Estimates, from a fitted model

# ML-estimated band gap [electronvolts]; ML-estimated melting point [K]; ML-estimated dielectric constant
Cd2 Cr1 F7 | 4.37 1200 8.0
P-421m Y2Mg2SiSe7 | 2.37 1300 12.6
Ho0.5Dy0.5CoO3 | 1.45 2000 16.5
H7 N4 V1 | 3.18 550 6.7
F1 N1 Ti1 | 2.06 1600 34.8
Ca0.1Ge0.9Se | 1.25 880 27.7
Co1 O3 V1 | 1.60 1600 15.3
CaMg2As0.1N1.9 | 2.93 1800 15.4
Ag3 Cs1 Ho2 Se5 (Cmcm, #63) | 1.83 1300 14.0
K2Sn(NH2)6 | 3.49 620 6.4
In1 S8 V2 Y1 | 1.45 1200 12.6
Fe1 Li1 O8 Te2 | 2.51 1200 14.1
SnSe0.85S0.15 (Pnma, #62) | 0.88 1000 33.3
MgAlInHg4Te8 | 0.91 950 16.2
Ca(YS2)2 | 2.97 1900 14.3
Ce6 Li1 S11 Sb1 | 1.87 1700 19.1